These calculated values have been blurred a little, so none is exact

Task: estimate the approximate HSE06 result for O on F's site next to O on F's site in CaF2 (space group Fm-3m).
Answer: E$_{bind}$ (neutral pair from neutral constituents, positive = bound) 1.86 eV

Q: What does approximate HSE06 give for the ($\mathrm{v_{S}}$ + $\mathrm{Re_{Mo}}$) complex in molybdenite (MoS$_2$) (space group P6$_3$/mmc, no. 194) (remark: the donor level of Re_Mo is probably too deep)?
A: The E$_{bind}$ ($\mathrm{Re_{Mo}}^{0}$ + $\mathrm{v_{S}}^{-}$ → ($\mathrm{Re_{Mo}}$–$\mathrm{v_{S}}$)$^{-}$, positive = bound) is 1.1 eV.

Q: What does approximate HSE06 give for Ti on Hf's site next to a vacancy of Hf in HfO2 (space group Pca21) (remark: the host may rearrange around Ti_Hf–v_Hf(0); Ti_Hf–v_Hf can rearrange into a lower defect; v_Hf(0) can rearrange into a lower defect; the host may rearrange around v_Hf(0); v_Hf can rearrange into a lower defect)?
A: The E$_{bind}$ ($\mathrm{Ti_{Hf}}^{0}$ + $\mathrm{v_{Hf}}^{0}$ → ($\mathrm{Ti_{Hf}}$–$\mathrm{v_{Hf}}$)$^{0}$, positive = bound) is 0.81 eV.

Q: What does approximate HSE06 give for the ($\mathrm{v_{Ga}}$ + $\mathrm{In_{Ga}}$) complex in monoclinic Ga$_2$O$_3$ (remark: In_Ga–v_Ga(-3) may not be converged; In_Ga–v_Ga can rearrange into a lower defect; v_Ga can rearrange into a lower defect)?
A: The E$_{bind}$ ($\mathrm{In_{Ga}}^{0}$ + $\mathrm{v_{Ga}}^{3-}$ → ($\mathrm{In_{Ga}}$–$\mathrm{v_{Ga}}$)$^{3-}$, positive = bound) is -0.43 eV.

Q: What does approximate HSE06 give for the ($\mathrm{v_{As}}$ + $\mathrm{Si_{Ga}}$) complex in gallium arsenide (GaAs) (remark: Si_Ga–v_As(-1) can rearrange into a lower defect; Si_Ga–v_As can rearrange into a lower defect)?
A: The charge-state transition level (-/0) referenced to the VBM is 0.96 eV.

Task: estimate the approximate HSE06 result for the ($\mathrm{H_{i}}$ + $\mathrm{F_{O}}$) complex in zircon-type HfSiO$_4$ (remark: the host may rearrange around F_O–H_i(-2); the host may rearrange around F_O(-1)).
Answer: E$_{bind}$ ($\mathrm{F_{O}}^{-}$ + $\mathrm{H_{i}}^{-}$ → ($\mathrm{F_{O}}$–$\mathrm{H_{i}}$)$^{2-}$, positive = bound) -0.31 eV

Task: estimate the approximate HSE06 result for the ($\mathrm{Pt_{Si}}$ + $\mathrm{Ge_{Si}}$) complex in Si.
Answer: E$_{bind}$ ($\mathrm{Ge_{Si}}^{0}$ + $\mathrm{Pt_{Si}}^{0}$ → ($\mathrm{Ge_{Si}}$–$\mathrm{Pt_{Si}}$)$^{0}$, positive = bound) 0.01 eV

Task: estimate the approximate HSE06 result for the ($\mathrm{v_{B}}$ + $\mathrm{N_{B}}$) complex in h-BN (remark: v_B can rearrange into a lower defect).
Answer: E$_{bind}$ ($\mathrm{N_{B}}^{0}$ + $\mathrm{v_{B}}^{2-}$ → ($\mathrm{N_{B}}$–$\mathrm{v_{B}}$)$^{2-}$, positive = bound) 1.19 eV

Q: What does approximate HSE06 give for the ($\mathrm{H_{i}}$ + $\mathrm{v_{O}}$) complex in antiferrodistortive SrTiO$_3$ (remark: sensitive to the host's soft mode; the perfect host can distort, which the reference lacks; the atom fills the vacancy)?
A: The E$_{bind}$ (neutral pair from neutral constituents, positive = bound) is 1.8 eV.

Task: estimate the approximate HSE06 result for Be on Al's site next to Be on Al's site in zinc-blende AlAs (space group F-43m).
Answer: charge-state transition level (-/0) under the CBM 1.91 eV

Task: estimate the approximate HSE06 result for the ($\mathrm{v_{N}}$ + $\mathrm{C_{Ga}}$) complex in gallium nitride (GaN) (remark: C_Ga–v_N can rearrange into a lower defect).
Answer: E$_{bind}$ (neutral pair from neutral constituents, positive = bound) 1.66 eV

Q: What does approximate HSE06 give for the ($\mathrm{P_{Si}}$ + $\mathrm{C_{N}}$) complex in sinoite (Si$_2$N$_2$O)?
A: The charge-state transition level (0/+) under the CBM is 4.99 eV.

Q: What does approximate HSE06 give for the ($\mathrm{v_{Zn}}$ + $\mathrm{v_{O}}$) complex in indium gallium zinc oxide (InGaZnO$_4$) (space group P2/m, no. 10) (an ordered alloy)?
A: The E$_{bind}$ ($\mathrm{v_{O}}^{2+}$ + $\mathrm{v_{Zn}}^{2-}$ → ($\mathrm{v_{O}}$–$\mathrm{v_{Zn}}$)$^{0}$, positive = bound) is 2.13 eV.

Q: What does approximate HSE06 give for Y on La's site next to a vacancy of O in hexagonal La2O3 (space group P-3m1)?
A: The charge-state transition level (2-/0) referenced to the VBM is 5.11 eV.

Task: estimate the approximate HSE06 result for the ($\mathrm{Y_{Hf}}$ + $\mathrm{C_{O}}$) complex in hafnium zirconium oxide (HfZrO$_4$) (space group Pc, no. 7) (an ordered alloy).
Answer: E$_{bind}$ ($\mathrm{C_{O}}^{-}$ + $\mathrm{Y_{Hf}}^{-}$ → ($\mathrm{C_{O}}$–$\mathrm{Y_{Hf}}$)$^{2-}$, positive = bound) -0.25 eV

Q: What does approximate HSE06 give for Al on Si's site next to interstitial Cu in α-quartz SiO2 (space group P3221)?
A: The charge-state transition level (0/+) referenced to the VBM is 2.86 eV.

Q: What does approximate HSE06 give for the ($\mathrm{H_{i}}$ + $\mathrm{Ag_{Zn}}$) complex in cubic ZnS?
A: The E$_{bind}$ (p-type limit, E$_F$ = E$_v$, positive = bound) is 0.55 eV.

Q: What does approximate HSE06 give for the ($\mathrm{H_{i}}$ + $\mathrm{v_{O}}$) complex in monoclinic ZrO$_2$ (space group P2$_1$/c, no. 14) (remark: the atom fills the vacancy)?
A: The E$_{bind}$ ($\mathrm{v_{O}}^{0}$ + $\mathrm{H_{i}}^{+}$ → ($\mathrm{v_{O}}$–$\mathrm{H_{i}}$)$^{+}$, positive = bound) is 2.99 eV.

Q: What does approximate HSE06 give for the ($\mathrm{v_{Si}}$ + $\mathrm{O_{C}}$) complex in 4H-SiC (space group P6$_3$mc, no. 186)?
A: The charge-state transition level (0/+) referenced to the VBM is 1.17 eV.

Task: estimate the approximate HSE06 result for the ($\mathrm{v_{Be}}$ + $\mathrm{F_{O}}$) complex in wurtzite BeO.
Answer: E$_{bind}$ ($\mathrm{F_{O}}^{+}$ + $\mathrm{v_{Be}}^{0}$ → ($\mathrm{F_{O}}$–$\mathrm{v_{Be}}$)$^{+}$, positive = bound) 1.56 eV

Task: estimate the approximate HSE06 result for diffusion of Y-site B via Y vacancies in rhombohedral YOF (q=-3) (remark: The lowest form's or the saddle's largest moves, in the smaller cell and then in HSE06, add up to over 0.8 Å, so HSE06's value is less sure).
Answer: energy barrier for migration within the (0 0 1) plane 2.74 eV

Task: estimate the approximate r2SCAN result for interstitial Ge ($\mathrm{Ge_{i}}$) diffusion in anatase TiO$_2$ (q=+4).
Answer: migration barrier for 3D percolation 1.57 eV

Q: What does approximate HSE06 give for In on Ge's site next to Sn on Ge's site in diamond-cubic Ge (space group Fd-3m)?
A: The E$_{bind}$ (neutral pair from neutral constituents, positive = bound) is 0.1 eV.

Task: estimate the approximate HSE06 result for the ($\mathrm{Zn_{Sn}}$ + $\mathrm{F_{O}}$) complex in tetragonal rutile SnO$_2$.
Answer: E$_{bind}$ ($\mathrm{F_{O}}^{+}$ + $\mathrm{Zn_{Sn}}^{2-}$ → ($\mathrm{F_{O}}$–$\mathrm{Zn_{Sn}}$)$^{-}$, positive = bound) 1.35 eV